Surrogate-model predictions

ML-r2SCAN+rVV10 gives BaAg<sub>5</sub>(10-10)/LaGa<sub>2</sub>(0001) a work of separation of 1.91 J/m².
ML-r2SCAN+rVV10 predicts that LaTaO<sub>4</sub>(100)/SrSnO<sub>3</sub>(001) has a work of separation of 1.51 J/m².
ML-r2SCAN+rVV10 gives a Pt(111)/C-ended WC(0001) (tungsten carbide structure) stack (remark: this method has passed no lab check, and failed one on pairs that react) a work of separation of 4.65 J/m².
ML-r2SCAN+rVV10 predicts that Au(111)/Ba<sub>2</sub>Nb<sub>5</sub>O<sub>9</sub>(001) has a work of separation of 1.61 J/m².
ML-r2SCAN+rVV10 predicts that HfSiO<sub>4</sub>(101)/CdZnTe<sub>2</sub>(100) [zincblende (110)] has a work of separation of 0.53 J/m².
ML-r2SCAN+rVV10 predicts that Hf<sub>5</sub>Ge<sub>3</sub>(10-10)/NaInS<sub>2</sub>(10-14) (remark: this method failed a lab check: work of separation) has a work of separation of 2.15 J/m².
ML-r2SCAN+rVV10 gives Cs(110)/Cu<sub>6</sub>Sn<sub>5</sub>(001) a work of separation of 1.05 J/m².
ML-r2SCAN+rVV10 predicts that TbMg(100)/YP(100) has a work of separation of 1.76 J/m².